Compound & Space group & System & Method & RPBE-calculated nitrogen adsorption energy ΔE_N* [eV] \\
\hline
VCu6Al & P4/mmm & (112) surface & ML-RPBE & -0.59 \\